Estimates, from a fitted model

Table. ML-estimated room-temperature thermal conductivity [W/(m K)].
orthorhombic NaNd0.75Y0.25SiO4 [No. 33] = 1.7
CrGeBiS4 [P21] = 0.9
ZnSnAs1.75P0.25 = 2.5
Ca12Pt3Cl2O25 = 1.7
CaBeH4O4 = 4.7
Na15P4S16Cl3 = 1.0
Mo2SeS2.1O0.9 [P-6m2] = 18
RbGaO2 = 4.2
LiGa2AgS4 = 1.9
In1.3Ga0.7O3 = 11
Sr0.7Ca0.3F2 = 3.7
HfMgIn2N4 = 7.3
Fe3SnTe2 = 5.2
Nb0.5V1.5HgS6 = 1.5
SrW2O5 = 4.9
Pr2Sc2SiO8 = 2.2
Rb3Gd2CeCl6Br6 = 0.72
Ca0.39Sr0.61F2 = 3.9
Ba0.42Ni4Zr9.21Sn2.79 = 5.4
Mg0.3Mn0.7SiN2Tm0.02O0.03 = 8
CeCo4Sb12 = 2.9
CeCuPt2 = 14
C0.97As0.03 = 210
PbS2 [Pbca] = 1.6
KTl2I3 = 0.34
InSb0.9108As0.0792 = 6.5
GdNi2Sb = 11
Rb6MgSiAg3As5 = 0.61
Ca3.35Pr0.6468Ce0.0132Bi3 = 1.0
Pr2Y2Sc2Si6O21 = 2.9
LiCrSe2 = 1.7
LiSe = 1.6